{"compound": "Li4Mn3O16Ti5", "space_group": "P21, monoclinic", "method": "ML-r2SCAN+U", "heat of formation [eV atom⁻¹]": -2.80}
{"compound": "Ca2CoO6Ta", "space_group": "P-62c, hexagonal", "method": "ML-r²SCAN", "heat of formation [eV atom⁻¹]": -2.80}
{"compound": "C4H6ON2S2", "space_group": "P-1, triclinic", "method": "ML-r2SCAN+rVV10", "heat of formation [eV atom⁻¹]": -0.16}
{"compound": "CuNb2Zn", "space_group": "P4/mmm, tetragonal", "method": "ML-r²SCAN", "heat of formation [eV atom⁻¹]": -0.02}
{"compound": "ordered Sb2Se0.5S2.5", "space_group": "Pmn21, orthorhombic", "method": "ML-vdW-DF-cx", "heat of formation [eV atom⁻¹]": -0.27}
{"compound": "Mg4Ga2Hg2RuO13", "space_group": "P-1", "method": "ML-r2SCAN+rVV10", "heat of formation [eV atom⁻¹]": -1.77}
{"compound": "Mn3NiPt3", "space_group": "Imm2, orthorhombic", "method": "ML-r²SCAN", "heat of formation [eV atom⁻¹]": -0.54}
{"compound": "CuIn2Pd4Zr", "space_group": "P-6m2, hexagonal", "method": "ML-r²SCAN", "heat of formation [eV atom⁻¹]": -0.55}